Approximate values from a learned model for possibly hypothetical materials (not calculations)

Al2SrO4 (Cmcm); ML-r2SCAN; mean electron effective mass: 0.44 electron masses
ZrSi2O6 (C2/c); ML-r2SCAN; mean electron effective mass: 8.1 electron masses
C4F8N2O4 (Pbca); ML-r2SCAN+rVV10; mean electron effective mass: 15.1 electron masses
Mn6As2Te3 (Cmme); ML-r2SCAN+rVV10; mean electron effective mass: 1.76 electron masses
LuSeCl (Pmmn); ML-r2SCAN+rVV10; mean electron effective mass: 0.76 electron masses
CrAgBr4 (Cmmm); ML-r2SCAN+U; mean electron effective mass: 1.75 electron masses
Be4Nd4Cs4S3O9 (Pmn21); ML-r2SCAN; mean electron effective mass: 0.93 electron masses
Ni2Cu3SbO6 (C2/m); ML-r2SCAN+U; mean electron effective mass: 0.54 electron masses